# Learned estimates of DFT results for materials that may not exist

Calculations on hexagonal WSe2(0001) covered by cubic HfW2(110) with ML-r²SCAN+rVV10 (remark: this method failed a lab check) yield an ideal work of separation of 1.45 J/m^2.